Machine-learning estimates for real and hypothetical materials (not simulated directly)

Within ML-DFT (r2SCAN), tetragonal Y₅Al₃N₄ (P4/mbm, No. 127) is found to have an interband ε2 at 0.75 eV of 15.1.